Estimated by a model fitted to DFT

- HfO2 in Pca21, B on Hf's site next to interstitial F: ML-predicted HSE (remark: shallow levels aren't counted) (+1/0) charge transition level above the VBM 0.78 eV
- zinc-blende GaP in F-43m, vacancy of P next to a vacancy of P: ML-estimated HSE (remark: shallow levels aren't counted) (0/-2) charge transition level above the VBM 1.38 eV
- corundum (Al$_2$O$_3$), Li–O complex (Li$_{Al}$–O$_{i}$): ML-estimated HSE (remark: shallow levels aren't counted) (-1/-2) charge transition level above the VBM 2.45 eV
- wurtzite AlN in P63mc, C on N's site next to interstitial Cl: estimated HSE (remark: shallow levels aren't counted) (+4/+3) charge transition level above the VBM 0.26 eV
- rutile TiO$_2$, F–Li complex (FO–LiTi): ML-predicted HSE (remark: shallow levels aren't counted) (0/-2) charge transition level above the VBM 0.84 eV
- cubic BAs, Ga–H complex (Ga$_{As}$–H$_{i}$): ML-predicted HSE (remark: shallow levels aren't counted) (0/-1) charge transition level above the VBM 0.57 eV
- hexagonal GeO$_2$, N–Cl complex (N$_{O}$–Cl$_{i}$): ML-HSE (remark: shallow levels aren't counted) (-1/-2) charge transition level above the VBM 4.83 eV
- β-Ga$_2$O$_3$ in C2/m, Sc–Si complex (ScGa–SiO): ML-HSE (remark: shallow levels aren't counted) (+4/+2) charge transition level above the VBM 2.13 eV
- m-ZrO$_2$, oxygen–zirconium divacancy (VO–VZr): surrogate HSE (remark: shallow levels aren't counted) (+2/+1) charge transition level above the VBM 1.17 eV
- zinc-blende ZnS, Fe–Nb complex (FeZn–NbZn): ML-predicted HSE (remark: shallow levels aren't counted) (+2/+1) charge transition level above the VBM 0.12 eV
- monoclinic InGaZnO$_4$ in P2/m, B–Li complex (BGa–LiZn), compositionally ordered alloy: estimated HSE (remark: shallow levels aren't counted) (0/-1) charge transition level above the VBM 0.85 eV
- monoclinic HfZrO$_4$ in Pc, Cd–Sc complex (CdZr–ScHf), compositionally ordered alloy: surrogate HSE (remark: shallow levels aren't counted) (+1/0) charge transition level above the VBM 0.55 eV
- zinc-blende SiGe in F$\bar{4}$3m, In–Si complex (In$_{Ge}$–Si$_{i}$), compositionally ordered alloy: surrogate HSE (remark: shallow levels aren't counted) (+1/-1) charge transition level above the VBM 0.92 eV
- cubic C in Fd$\bar{3}$m, As–H complex (AsC–HC): estimated HSE (remark: shallow levels aren't counted) (0/-2) charge transition level above the VBM 3.48 eV
- rhombohedral LaAlO3 in R-3c, Mo on Al's site next to a vacancy of O: estimated HSE (remark: shallow levels aren't counted) (+2/+1) charge transition level above the VBM 3.43 eV
- 4H-SiC in P6$_3$mc, Bi–Na complex (BiSi–NaSi): ML-estimated HSE (remark: shallow levels aren't counted) (+1/0) charge transition level above the VBM 0.42 eV
- cubic Y2O3 in Ia-3, Si on Y's site next to interstitial K: ML-predicted HSE (remark: shallow levels aren't counted) (-1/-2) charge transition level above the VBM 5.23 eV
- wurtzite ZnO in P63mc, Ge on Zn's site next to interstitial Li: surrogate HSE (remark: shallow levels aren't counted) (+3/+1) charge transition level above the VBM 1.89 eV
- hexagonal La$_2$O$_3$, vacancy–Be complex (v$_{O}$–Be$_{i}$): ML-estimated HSE (remark: shallow levels aren't counted) (0/-2) charge transition level above the VBM 4.85 eV
- Ge, As–Re complex (AsGe–ReGe): ML-HSE (remark: shallow levels aren't counted) (+1/0) charge transition level above the VBM 0.61 eV
- GaN, Ca–Na complex (CaGa–NaGa): estimated HSE (remark: shallow levels aren't counted) (-1/-2) charge transition level above the VBM 1.15 eV
- h-BN in P6$_3$/mmc, Ga–Ni complex (Ga$_{N}$–Ni$_{i}$): surrogate HSE (remark: shallow levels aren't counted) (+2/+1) charge transition level above the VBM 0.98 eV
- CuAu-I ordered InGaAs$_2$, Ag–Cu complex (Ag$_{Ga}$–Cu$_{i}$), compositionally ordered alloy: ML-predicted HSE (remark: shallow levels aren't counted) (0/-1) charge transition level above the VBM 0.13 eV
- AlAs, aluminum divacancy (VAl–VAl): surrogate HSE (remark: shallow levels aren't counted) (+1/0) charge transition level above the VBM 0.12 eV
- GaAs, Cl–Y complex (ClAs–YGa): ML-HSE (remark: shallow levels aren't counted) (+1/0) charge transition level above the VBM 0.92 eV
- zircon-type ZrSiO$_4$, C–vacancy complex (CSi–VZr): ML-predicted HSE (remark: shallow levels aren't counted) (-2/-3) charge transition level above the VBM 1.95 eV